Estimated by a model fitted to DFT

| crystal | system | functional | result |
|---|---|---|---|
| hafnon, HfSiO4 | Sb on Hf's site next to interstitial Co | estimated HSE06 | binding energy (attraction positive) for Sb_Hf(+1) + Co_i(+3) → Sb_Hf–Co_i(+4) -1.48 eV |
| rhombohedral perovskite LaAlO3 | W_La-Na_i pair | ML-HSE06 | binding energy (positive if they attract) (Fermi level at the valence band's top) -0.01 eV |